A fitted model's guesses for real and hypothetical materials (not simulated directly).

β-(InxGa1−x)2O3 (x = 0.25)/β-Al0.25In0.5Ga1.25O3 heterojunction, (−201) orientation, at the in-plane lattice constant of β-Ga2O3 by an ML model of a dielectric-dependent hybrid + SOC (remark: this method failed a lab check) → CBO (second layer relative to the first layer) 0.12 eV
KxAg1−xTaO3 (x = 0.5)/NaTaO3 heterojunction, (001) orientation, at the in-plane lattice constant of SrTiO3 by an ML model of a dielectric-dependent hybrid + SOC (remark: this method failed a lab check) → CBO (second layer relative to the first layer) 0.33 eV
AgTaO3/SrSnO3 heterojunction, (001) orientation, at the in-plane lattice constant of GdScO3 by an ML model of a dielectric-dependent hybrid + SOC (remark: this method failed a lab check) → CBO (second layer relative to the first layer) 0.08 eV
Sr0.5Pb0.5TiO3/La0.5Bi0.5ScO3 on NaNbO3(001) by an ML model of a dielectric-dependent hybrid + SOC (remark: this method failed a lab check) → CBO (second layer relative to the first layer) 0.96 eV
AgNbO3/K0.5Ag0.5Nb0.75Sb0.25O3 heterojunction, (001) orientation, at the in-plane lattice constant of LaScO3 by an ML model of a dielectric-dependent hybrid + SOC (remark: this method failed a lab check) → CBO (second layer relative to the first layer) 0.12 eV
β-Al0.75Ga1.25O3/β-AlIn0.5Ga0.5O3 on β-Ga2O3(010) by an ML model of a dielectric-dependent hybrid + SOC (remark: this method failed a lab check) → CBO (second layer relative to the first layer) -0.74 eV
BaZr0.5Ti0.5O3/BaZrO3 on NdGaO3(001) by an ML model of a dielectric-dependent hybrid + SOC (remark: this method failed a lab check) → CBO (second layer relative to the first layer) 0.77 eV
β-Al1.25In0.25Ga0.5O3/β-Al0.75Ga1.25O3 on β-Al1.5Ga0.5O3(010) by an ML model of a dielectric-dependent hybrid + SOC (remark: this method failed a lab check) → CBO (second layer relative to the first layer) 0.11 eV